Surrogate-model predictions

Crystal & Space group & Case & Method & Result \\
\hline
cubic Sc2O3 & Ia-3 & I on O's site next to Sc on O's site & estimated hybrid DFT (HSE06) & Eb (isolated defects minus complex) for (I_O–Sc_O)²⁺ formed from I_O¹⁺ + Sc_O¹⁺ 0.94 eV \\
fluorite calcium difluoride & - & nearest-neighbor Re_Ca–In_Ca pair & ML-estimated hybrid DFT (HSE06) & Eb (isolated defects minus complex) for (In_Ca–Re_Ca)²⁺ formed from In_Ca¹⁺ + Re_Ca¹⁺ -0.13 eV \\
Cu2O & Pn-3m & Na on Cu's site next to interstitial C & ML-estimated hybrid DFT (HSE06) & Eb (isolated defects minus complex) for (Na_Cu–Cᵢ)¹⁺ formed from Na_Cu⁰ + Cᵢ¹⁺ 0.48 eV \\
carbon (C) & Fd-3m & nearest-neighbor Zn_C–Na_C pair & ML-hybrid DFT (HSE06) & Eb (isolated defects minus complex) for Fermi level at the conduction band minimum -0.93 eV \\
monoclinic zirconium(IV) oxide & - & nearest-neighbor Naᵢ–K_Zr pair & estimated hybrid DFT (HSE06) & Eb (isolated defects minus complex) for (K_Zr–Naᵢ)²⁺ formed from K_Zr¹⁺ + Naᵢ¹⁺ 0.23 eV \\
zinc-blende ZnS & F-43m & vacancy of Zn next to interstitial Li & ML-predicted hybrid DFT (HSE06) & Eb (isolated defects minus complex) for (V_Zn–Liᵢ)¹⁺ formed from V_Zn⁰ + Liᵢ¹⁺ 0.8 eV \\
rutile tin(IV) oxide & - & nearest-neighbor Nb_Sn–Mg_Sn pair & ML-predicted hybrid DFT (HSE06) & Eb (isolated defects minus complex) for (Mg_Sn–Nb_Sn)¹⁺ formed from Mg_Sn⁰ + Nb_Sn¹⁺ 0.58 eV \\
cubic boron nitride & - & nearest-neighbor Nb_B–Al_B pair & estimated hybrid DFT (HSE06) & Eb (isolated defects minus complex) for (Al_B–Nb_B)¹⁺ formed from Al_B⁰ + Nb_B¹⁺ 0.16 eV \\
4H-carborundum & - & nearest-neighbor Cl_C–Bi_Si pair & ML-predicted hybrid DFT (HSE06) & Eb (isolated defects minus complex) for (Bi_Si–Cl_C)⁴⁺ formed from Bi_Si¹⁺ + Cl_C³⁺ -1.44 eV \\
tetragonal strontium titanium trioxide & - & nearest-neighbor V_Sr–As_Sr pair & ML-hybrid DFT (HSE06) & Eb (isolated defects minus complex) for Fermi level in the middle of the gap 0.23 eV \\
hafnium zirconate (HfZrO₄) & Pc & nearest-neighbor Cᵢ–Sr_Zr pair, an ordered alloy & ML-estimated hybrid DFT (HSE06) & Eb (isolated defects minus complex) for Fermi level in the middle of the gap 1.89 eV \\
aluminium nitride (AlN) & - & nearest-neighbor Sr_Al–Fe_Al pair & ML-hybrid DFT (HSE06) & Eb (isolated defects minus complex) for (Fe_Al–Sr_Al)⁰ formed from Fe_Al⁰ + Sr_Al⁰ 0.5 eV \\